Rough figures, taken from calculations and perturbed at random

We ran approximate HSE06 hybrid DFT on Li on Ga's site next to Mg on Ga's site in wurtzite GaN in P63mc and found that its complex binding energy (energy released on pairing) for Li_{Ga}[-2] + Mg_{Ga}[-1] -> (Li_{Ga}–Mg_{Ga})[-3] is -1.04 eV.
When the Ba_{Hf}-Si_{Hf} associate in monoclinic HfO2 is calculated with approximate HSE06 hybrid DFT (remark: the host may rearrange around Ba_Hf–Si_Hf(0); the host may rearrange around Ba_Hf(0)), the complex binding energy (energy released on pairing) for Ba_{Hf}[0] + Si_{Hf}[0] -> (Ba_{Hf}–Si_{Hf})[0] is 2.15 eV.
We ran approximate HSE06 hybrid DFT on N on O's site next to N on O's site in monoclinic ZrO2 in P21/c and found that its complex binding energy (energy released on pairing) for N_{O}[-1] + N_{O}[+2] -> (N_{O}–N_{O})[+1] is 2.31 eV.